Surrogate-model predictions for possibly hypothetical materials (not simulated directly):

formula  space group  method  d(log moment)/d(log volume)
La5Mg5Co12Ni8  P-3  ML-r2SCAN  0.8
Al₆Cr₂Fe₅Ni₉Pd₅  C2/m, #12  ML-r2SCAN  0.7
Sc2VPt9  P4/mmm  ML-r2SCAN  2.3
CeAlCo₃IrPd  Pmc2₁, #26  ML-r2SCAN  1.1
Al₃Cr₂ReTe₃  C2/m, #12  ML-r2SCAN+rVV10  0.5
La2Sc6Cu4SnPd3  P21/c  ML-r2SCAN  1.5
KGd(HfO₃)₂  C2/c, #15  ML-r2SCAN  0.0
Al₂CrGa₂  C2/c, #15  ML-r2SCAN  2.4
CrMn₂Ge  P4/mmm, #123  ML-r2SCAN  0.8
CrAs₆Ir₂Rh₆Au  P4/mmm, #123  ML-r2SCAN  0.9
Ca2RhRu3Ge4  P-4m2  ML-r2SCAN  2.7
Ba₃MgAlZnCoRu  P-1, #2  ML-r2SCAN  1.4